Machine-learning estimates, not calculations

compound	theory	work of separation per unit area [J/m^2]
CaCO3(10-14) (R-3c) covered by MgPdF6(0001) (R-3)	ML-estimated r²SCAN+rVV10	0.7